Predictions of a model fitted to DFT:

MnZr3S6 (space group Cmc21) | ML-PBEsol+SOC | resistivity at 300 K 143 μΩ cm
CsBiFe4Sb4 (space group P4/mmm) | ML-r²SCAN | energy of formation 0.01 eV per atom
ErS on Si(111) | ML-r²SCAN with HSE06 band edges (remark: this method failed a lab check; 4f levels left out) | electron barrier 0.54 eV
GaAs0.3125Sb0.6875/Al0.125Ga0.875As0.8125Sb0.1875 on InP(001) | ML-HSE06+SOC (remark: this method failed a lab check) | hole barrier from the first layer into the second 0.36 eV